Machine-learning estimates, not calculations

Crystal	Method	Remark	Ideal work of separation [J m⁻²]
hexagonal Pd<sub>2</sub>Si(11-21) deposited on tetragonal Li<sub>2</sub>CN<sub>2</sub>(101)	surrogate r²SCAN+rVV10	this method failed a lab check: work of separation	0.8
Fddd TiGe2(010) on Fm-3m NiSi2(111)	surrogate r²SCAN+rVV10	-	1.8
Pm-3m YbPd(111) on R-3m RbTmO2(10-11)	surrogate r²SCAN+rVV10	this method failed a lab check: work of separation	1.1
antifluorite Rh<sub>2</sub>P(110) deposited on tetragonal SnO<sub>2</sub>(110)	surrogate r²SCAN+rVV10	this method failed a lab check: work of separation	1.4
cubic CoSi<sub>2</sub>(110) deposited on cubic Ca(110)	surrogate r²SCAN+rVV10	-	3.1
tetragonal Ba<sub>2</sub>Nb<sub>5</sub>O<sub>9</sub>(001) deposited on orthorhombic Y<sub>3</sub>Ge<sub>4</sub>(001)	surrogate r²SCAN+rVV10	-	1.5
orthorhombic RuB<sub>2</sub>(001) deposited on trigonal CaCd<sub>2</sub>Sb<sub>2</sub>(01-11)	surrogate r²SCAN+rVV10	this method failed a lab check: work of separation	2.1
hexagonal PtSn(10-11) deposited on orthorhombic MoP<sub>2</sub>(010)	surrogate r²SCAN+rVV10	-	2
hexagonal LaCu<sub>2</sub>(10-11) deposited on trigonal SrMg<sub>2</sub>Sb<sub>2</sub>(0001)	surrogate r²SCAN+rVV10	this method failed a lab check: work of separation	1.4
I4/mmm In(001) on Fd-3m MgCu2(110)	surrogate r²SCAN+rVV10	-	2.2
cubic NbN(100) deposited on hexagonal SrCuAs(10-10)	surrogate r²SCAN+rVV10	this method failed a lab check: work of separation	1.2
Au(001)/SrF<sub>2</sub>(111) interface	surrogate r²SCAN+rVV10	this method failed a lab check: a work of adhesion's change between two substrates	0.5
Au(001)/β-gallia-structured Al<sub>2</sub>O<sub>3</sub>(100) interface	surrogate r²SCAN+rVV10	this method failed a lab check: a work of adhesion's change between two substrates	0.5
tetragonal V<sub>3</sub>B<sub>2</sub>(100) deposited on monoclinic La<sub>2</sub>Si<sub>2</sub>O<sub>7</sub>(001)	surrogate r²SCAN+rVV10	this method failed a lab check: work of separation	1.9
tetragonal NbTe<sub>4</sub>(100) deposited on orthorhombic NiSi(011)	surrogate r²SCAN+rVV10	-	0.9
Ba(110)/B-terminated TaB<sub>2</sub>(0001) interface	surrogate r²SCAN+rVV10	this method has passed no lab check, and failed one on pairs that react	2.6